Calculated results with some random noise added

When the vacancy–vacancy complex (V(Si)–V(C)) in 3C-carborundum is calculated with approximate hybrid DFT (HSE06) (remark: v_Si can rearrange into a lower defect), the binding energy E_b (V(C)•• + V(Si)′ → (V(C)–V(Si))•, positive means attraction) is 3.37 eV.
We ran approximate hybrid DFT (HSE06) on the N–Ga complex (N(O)–Ga(Zn)) in zinc monoxide and found that its (0/+) donor level above the valence band is 0.36 eV.
We ran approximate hybrid DFT (HSE06) on Na(i) migration in moly disulfide in P6_3/mmc, no. 194 (bulk 2H, q=+1) (remark: r2SCAN's barrier changed by -0.16 eV from the smaller supercell to the larger, so it may not be converged in the cell's size) and found that its (0 0 1) in-plane migration barrier is 1.32 eV.
We ran approximate DFT (r2SCAN) on Br(i) migration in ordered Si0.5Ge0.5 in F-43m, no. 216 (ordered zinc-blende, q=-1) and found that its E_m (3D) is 0.97 eV.